Surrogate-model predictions for materials that may not exist (not simulated directly).

Q: What does ML-r2SCAN+rVV10 with HSE06 band edges give for hexagonal MoC(101̄0) on orthorhombic BiInO₃(010) (remark: this method failed a lab check)?
A: The electron injection barrier is 1.56 eV.

Task: estimate the ML-r2SCAN+rVV10 result for C12H16N2O6S2 [P21/c].
Answer: effective mass (holes) 7.5 m_0

Task: estimate the ML-DFT-PBEsol result for the (112) surface of AcTaO4 [I41/a].
Answer: IP 6.59 eV

Q: What does ML-DFT-r2SCAN give for the neutral zinc vacancy in Cr₂Ru₃Zn [P4/mmm] (at the Zn-rich extreme)?
A: The formation energy E_f is 2.26 eV.

Q: What does ML-DFT-r2SCAN give for TaTiB [Cmcm]?
A: The E_form is -0.59 eV atom⁻¹.

Q: What does ML-DFT-r2SCAN give for the (001) surface of Y5Rh [C2/m]?
A: The surface energy is 0.98 J m⁻².

Task: estimate the ML-DFT-r2SCAN result for YCu₂Ga₂ [P6̄2m].
Answer: E_form -0.46 eV atom⁻¹

Task: estimate the ML-r2SCAN on a learned potential's paths result for Mg migration by the vacancy mechanism in Mg2InBiS4 [I-4] (charge: 1, path: the easiest).
Answer: diffusion barrier 0.85 eV

Task: estimate the ML-DFT-HSE06 result for CsCuVCl₆ [C2].
Answer: predicted electronic band gap 2.42 eV

Task: estimate the ML-DFT-r2SCAN result for Mg₇Nb₁₈O₃₆ [P3̄m1].
Answer: E_form -2.74 eV atom⁻¹

Q: What does ML-DFT-r2SCAN give for Ni₂MoGe₄ [R3̄m]?
A: The shear modulus of elasticity is 66 GPa.

Q: What does ML-HSE06 + spin-orbit coupling give for the junction between Hg₀.₅Zn₀.₅S and Al₀.₁₈₇₅Ga₀.₈₁₂₅As₀.₁₈₇₅P₀.₃₇₅Sb₀.₄₃₇₅ on a (110) GaAs substrate (remark: this method failed a lab check)?
A: The barrier height for electrons going from Hg₀.₅Zn₀.₅S to Al₀.₁₈₇₅Ga₀.₈₁₂₅As₀.₁₈₇₅P₀.₃₇₅Sb₀.₄₃₇₅ is 0.90 eV.

Task: estimate the ML-r2SCAN+rVV10 result for Ga₂Si₂Ni₃Ru₆Rh₃ [R3m].
Answer: shear modulus of elasticity 113 GPa

Q: What does ML-r2SCAN+rVV10 give for a (1 1 2)-oriented ordered Cd₀.₅Zn₀.₅Se surface [P4̄m2] (from the bulk band edges)?
A: The IP is 5.90 eV.

Q: What does ML-DFT-r2SCAN give for Ti3Ga on InAs(001)?
A: The interface energy is -0.05 J m⁻².

Task: estimate the ML-DFT-r2SCAN result for ScTaRh₄ [F4̄3m].
Answer: compression modulus 226 GPa